crystal; space group; system; functional; thermal-conductivity-weighted median phonon lifetime [ps]
La2(CN2)3; R-3c, rhombohedral; temp. 300 K; ML-r2SCAN; 4.4
CdSnF6; R-3, rhombohedral; temp. 300 K; ML-r2SCAN; 4.5